| Formula | Space group | Theory | Refractive index at 589 nm |
|---|---|---|---|
| sodium metaphosphate (NaPO$_3$) | Pnma, no. 62 | ML-r2SCAN shifted to the HSE06 gap | 1.52 |